Ba3Ga3Sn2TaO14 (P321) by ML-HSE06 → estimated bandgap energy 4.75 eV
ordered CaTe0.75S0.25 (R3m) by ML-r²SCAN+rVV10 (remark: without LO-TO splitting) → highest phonon wavenumber at q = 0 (without LO–TO splitting) 270 1/cm
amorphous Y55Se45 by ML-r²SCAN+rVV10 (remark: a learned potential made the glass) → E-modulus 62 GPa
LiBa2Ge3 (Cm) by ML-r²SCAN+rVV10 → estimated bandgap energy 0.00 eV
Ba6Ni3Ir5O23 (P3m1) by ML-r2SCAN → average linear thermal expansion coefficient at room temperature 10.3 ppm/°C
Nb9Sn2GeRh2 (P2/m) by ML-r²SCAN, quasi-harmonic to first order → r²SCAN orientation-averaged coefficient of linear thermal expansion at room temperature 7.5 ppm/°C
InxGa1−xAs (x = 0.125)/InxGa1−xP (x = 0.5) interface, pseudomorphic on InP(001) by ML-HSE06 with spin–orbit coupling (remark: this method failed a lab check) → valence-band edge of In0.125Ga0.875As above that of In0.5Ga0.5P 0.38 eV
pyrochlore La2Zr2O7(110) on chalcopyrite AgInTe2(110) by ML-r²SCAN+rVV10 (remark: this method failed a lab check) → work of separation (WoS) 0.44 J/m²
CuScSnTe2Se (Cmcm) by ML-r2SCAN → estimated bandgap energy 0.59 eV
Bi2O3(SeO4) (P1) by ML-r2SCAN (remark: without LO-TO splitting) → highest phonon wavenumber at q = 0 (without LO–TO splitting) 945 1/cm
tetragonal InGaP2(100) [zincblende (110)]/trigonal La2O3(01-11), fit 2 by ML-r²SCAN+rVV10 with HSE06 band edges → valence-band edge of InGaP2 above that of La2O3 2.27 eV
C20H13IO2S (P-1) by ML-r²SCAN+rVV10 → estimated bandgap energy 2.58 eV
Hf9Zr2Sc9Al4 (P2) by ML-r2SCAN → estimated bandgap energy 0.00 eV
Br4SnSiTe2 (Cm) by ML-r²SCAN+rVV10 → bulk modulus K 11.3 GPa
Ag2BeSnS4 (C2221) by ML-r2SCAN → direction-averaged phonon thermal conductivity of the isotopically pure crystal at room temperature from the Boltzmann transport equation with r2SCAN 0.77 W m⁻¹ K⁻¹
SrGaS3 (Cmmm) by ML-r2SCAN → static dielectric constant 10.9
VAl3O6(101) slab (Pnma) by ML-RPBE → RPBE adsorption energy of O -0.31 eV
Zr3Si2/GaN(0001) interface by ML-r²SCAN with HSE06 band edges (remark: this method failed a lab check) → Schottky barrier height for electrons 0.45 eV
In2ZnTeO6 (Fm-3m) by ML-r2SCAN (remark: without LO-TO splitting) → highest phonon wavenumber at q = 0 (without LO–TO splitting) 643 1/cm
InxAl1−xP (x = 0.5625)/GaAs interface, pseudomorphic on MgS0.3125Se0.6875(001) by ML-HSE06 with spin–orbit coupling (remark: this method failed a lab check) → valence-band edge of In0.5625Al0.4375P above that of GaAs -0.73 eV
CaNi3O4 (Cm) by ML-r2SCAN → static dielectric constant 11.2
R-3m KSmS2(0001) on F-43m AgI(111)B by ML-r²SCAN+rVV10 with HSE06 band edges (remark: 4f levels left out) → valence-band edge of KSmS2 above that of AgI -0.08 eV
Ba2SnTe3 (P-3m1) by ML-r²SCAN+rVV10 → estimated bandgap energy 1.70 eV
amorphous Al78Si22 oxynitride with 21% N by ML-r2SCAN (remark: a learned potential made the glass) → estimated E_g (with band tails) 3.41 eV